Surrogate-model predictions

Pnma SrIn2O4(100) on Pnma YCuS2(100) | ML-r2SCAN+rVV10 | work of separation 1.24 J/m²
hexagonal NbN(10-12) deposited on Hf3Al3C5(0001) | ML-r2SCAN+rVV10 | work of separation 3.08 J/m²